Surrogate-model predictions

rhombohedral NaHF2(01-12) with an orthorhombic ScAlN2(010) [wurtzite (10-10)] overlayer was studied in ML-estimated r²SCAN+rVV10, where its work of interfacial separation equals 1.46 J/m2.
Within ML-estimated r²SCAN+rVV10, rhombohedral PrAlO3(01-12) with a hexagonal MgTe(11-20) overlayer is found to have a work of interfacial separation of 1.25 J/m2.